To the reader: each result here is what a machine-learned model estimates the named functional would give, not a calculation or measurement. Some random noise has been added.

What does ML-estimated r2SCAN+rVV10 give for the interfacial work of separation (both surfaces relaxed, impurity retained by the one that binds it more strongly) of W₂B(101) (CuAl2 type) coated with Au(001), with 10.5 atoms/nm² of O at the boundary (remark: this method has passed no lab check, and failed one on pairs that react)? 0.5 J/m2.
The complex binding energy (neutral pair from neutral constituents, positive if bound) that ML-estimated hybrid DFT (HSE06) assigns to the Hf-F pair (Hf_Zn–F_Te) in zincblende ZnTe is 1.04 eV.
Property: segregation energy (energy change on moving the dopant from inside the semiconductor to its most stable interface site); system: substitutional Be on the Si site at the interface that Si(111) forms with Ca (fcc) (remark: an idealized interface); ML-estimated DFT (r2SCAN) value: -0.9 eV.
Turning to a pair made of gallium-site gold and arsenic-site antimony in zinc-blende gallium monoarsenide, the ML-estimated hybrid DFT (HSE06) pair binding energy for neutral defects (positive means attraction) amounts to 0.5 eV.
